Estimated by a model fitted to DFT

ML-predicted DFT-HSE06 run on theta-Al2O3, (Si_Al + Si_Al) complex (remark: shallow levels aren't counted) finished: transition level below conduction band (0/-2) = 0.04 eV
ML-DFT-r2SCAN run on tetragonal tin oxide (SnO2) in #136, Br hopping between interstitial positions, rutile, q=+3 finished: migration barrier = 1.24 eV
estimated DFT-HSE06 run on α-quartz SiO2 in #154, (N_O + Al_Si) complex (remark: shallow levels aren't counted) finished: transition level above valence band (+1/0) = 1.7 eV
ML-DFT-HSE06 run on C in Fd-3m, Zr migration by the interstitial mechanism, diamond-cubic, charge +1 finished: migration barrier = 2.46 eV